ML-r²SCAN+rVV10 gives two-layer Ni5P2Te4 (remark: this method failed a lab check) a separation work of 0.397 J/m2.
ML-r²SCAN+rVV10 predicts that bilayer Ca2FeO3Br (remark: this method failed a lab check) has a separation work of 0.308 J/m2.
ML-r²SCAN+rVV10 gives two-layer CuS2Cl (remark: this method failed a lab check) a separation work of 0.273 J/m2.
ML-r²SCAN+rVV10 predicts that two-layer PtTeSe (remark: this method failed a lab check) has a separation work of 0.387 J/m2.
ML-r²SCAN+rVV10 gives bilayer NiS (remark: this method failed a lab check) a separation work of 0.454 J/m2.
ML-r²SCAN+rVV10 predicts that two-layer Mg2Al2Se5 (remark: this method failed a lab check) has a separation work of 0.239 J/m2.
ML-r²SCAN+rVV10 predicts that two-layer LiSbS2 (remark: this method failed a lab check) has a separation work of 0.321 J/m2.
ML-r²SCAN+rVV10 predicts that two-layer HfTeS (remark: this method failed a lab check) has a separation work of 0.278 J/m2.
ML-r²SCAN+rVV10 predicts that two-layer V2Te2O7F2 (remark: this method failed a lab check) has a separation work of 0.795 J/m2.
ML-r²SCAN+rVV10 predicts that bilayer HgBi2S4 (remark: this method failed a lab check) has a separation work of 0.501 J/m2.
ML-r²SCAN+rVV10 predicts that two-layer PbBi2Te2S2 (remark: this method failed a lab check) has a separation work of 0.291 J/m2.
ML-r²SCAN+rVV10 gives two-layer Pa2NiSe6 (remark: this method failed a lab check) a separation work of 0.340 J/m2.
ML-r²SCAN+rVV10 predicts that bilayer Fe2Ge2O5(OH)4 (space group 1) (remark: this method failed a lab check) has a separation work of 0.515 J/m2.
ML-r²SCAN+rVV10 predicts that two-layer TaReTe4 (remark: this method failed a lab check) has a separation work of 0.347 J/m2.
ML-r²SCAN+rVV10 gives two-layer La2I5 (remark: this method failed a lab check) a separation work of 0.222 J/m2.
ML-r²SCAN+rVV10 gives bilayer La2GeI2 (space group 166) (remark: this method failed a lab check) a separation work of 0.197 J/m2.
ML-r²SCAN+rVV10 predicts that bilayer Nb2PdSe6 (remark: this method failed a lab check) has a separation work of 0.355 J/m2.
ML-r²SCAN+rVV10 predicts that bilayer ThOsS4 (remark: this method failed a lab check) has a separation work of 0.354 J/m2.
ML-r²SCAN+rVV10 predicts that two-layer ScInTi2Se6 (remark: this method failed a lab check) has a separation work of 0.306 J/m2.
ML-r²SCAN+rVV10 predicts that bilayer Ta2TiSe7 (remark: this method failed a lab check) has a separation work of 0.337 J/m2.
ML-r²SCAN+rVV10 predicts that two-layer HfZrSe4 (remark: this method failed a lab check) has a separation work of 0.285 J/m2.
ML-r²SCAN+rVV10 predicts that two-layer BaBiSe2F (remark: this method failed a lab check) has a separation work of 0.324 J/m2.
ML-r²SCAN+rVV10 predicts that two-layer SnSe (remark: this method failed a lab check) has a separation work of 0.494 J/m2.
ML-r²SCAN+rVV10 predicts that two-layer NiI2 (remark: this method failed a lab check) has a separation work of 0.228 J/m2.
ML-r²SCAN+rVV10 predicts that two-layer HfTeSe (remark: this method failed a lab check) has a separation work of 0.287 J/m2.
ML-r²SCAN+rVV10 predicts that two-layer GeBr2 (remark: this method failed a lab check) has a separation work of 0.206 J/m2.
ML-r²SCAN+rVV10 predicts that two-layer AuIO3 (remark: this method failed a lab check) has a separation work of 0.603 J/m2.
ML-r²SCAN+rVV10 gives two-layer Bi2Te2S (remark: this method failed a lab check) a separation work of 0.289 J/m2.
ML-r²SCAN+rVV10 predicts that two-layer VNi2Te2 (remark: this method failed a lab check) has a separation work of 0.381 J/m2.
ML-r²SCAN+rVV10 predicts that two-layer VTe2Br2 (remark: this method failed a lab check) has a separation work of 0.240 J/m2.
ML-r²SCAN+rVV10 gives two-layer GaO(OH) (remark: this method failed a lab check) a separation work of 0.821 J/m2.
ML-r²SCAN+rVV10 gives two-layer LaBiTe3 (remark: this method failed a lab check) a separation work of 0.282 J/m2.